Output of a DFT surrogate for known or invented materials (not simulated directly).

crystal & space group & system & theory & remark & result \\
\hline
Li4Ca2PrBi4 (1 2 1) & Immm & - & ML-r²SCAN+rVV10 & - & surface energy σ 0.7 J m⁻² \\
Pt(111) on HfC(001) (rock salt structure) & - & - & ML-r²SCAN+rVV10 & this method failed a lab check & work of separation (WoS) 3.5 J m⁻² \\
RbVBP2O8(OH) & P21/c & - & ML-r²SCAN+U & - & estimated E_g 1.6 eV \\
Sb & R-3m & dilute Pd impurity & ML-r²SCAN+rVV10 & - & impurity solution energy relative to its pure element 0.1 eV \\
Ca4Ta2O9 & P-3c1 & H_i defect & an ML model of the study of a defect (r²SCAN, against HSE06's band edges, with one trapped carrier's self-interaction removed) & further charges may be stable & defect formation enthalpy at mid-gap E_F under the growth conditions most favourable to the defect 1.0 eV \\
Pm-3m VRh3(100)/Pnma CaSnO3(010) interface & - & - & ML-r²SCAN+rVV10 with HSE06 band edges & this method failed a lab check & Φ_Bn 0.8 eV \\
Cu2SiSe3 & Cc & Al_Si defect, growth conditions giving the lowest defect formation energy & ML-r²SCAN with HSE06 band edges & further charges may be stable & formation energy with the Fermi level at midgap 0.0 eV \\
SrFeIr (1 0 1) & Pnma & - & ML-r²SCAN & - & H adsorption energy (r2SCAN) -0.8 eV \\
Mg5TeSe3S & P1 & - & ML-r²SCAN & - & modulus of rigidity (G) 18 GPa \\
Ca3Bi2Te6 & R-3m & - & ML-r²SCAN+rVV10 & - & formation energy -1.1 eV/atom \\
Ti3Si7Pd22W14 (0 0 1) & P2/m & - & ML-r²SCAN & - & work function Φ 4.7 eV \\
CuAu(101) on top of Hf-ended SrHfO3(101) & - & - & ML-r²SCAN+rVV10 & this method failed a lab check & work of separation (WoS) 1.2 J m⁻² \\